Predictions of a model fitted to DFT for materials that may not exist (not first-principles results):

Task: estimate the ML-HSE result for Lu₂O₄Zn [Pmc2₁].
Answer: estimated band gap 4.16 eV